Neural-network predictions for materials that may not exist

At the ML-r²SCAN0 level, BaMgH3I (Pnma) shows an estimated bandgap energy of 5.15 eV.
At the ML-r²SCAN+rVV10 level, barium ruthenium rhodium silicide (Ba₂RuRhSi₂) (P4̄m2) shows an estimated bandgap energy of 0.00 eV.
According to ML-r²SCAN+rVV10, the Rb-Al-Bi compound Rb₂AlBi₂ (Pnma) has an estimated bandgap energy of 0.87 eV.
At the ML-r²SCAN level, La6Ge2C (P21/c) shows an estimated bandgap energy of 0.00 eV.
According to ML-r²SCAN, Y₂NF₃ (P2/c) has an estimated bandgap energy of 3.40 eV.
According to ML-r²SCAN+U, Cu₂MnSi₂O₇ (I4̄2d) has an estimated bandgap energy of 1.31 eV.
According to ML-r²SCAN, the Zr-Ag-In compound Zr₂AgIn₅ (Pbam) has an estimated bandgap energy of 0.00 eV.
According to ML-r²SCAN+U, copper cobalt zirconium oxide (Cu₃Co₄ZrO₁₂) (Immm) has an estimated bandgap energy of 0.03 eV.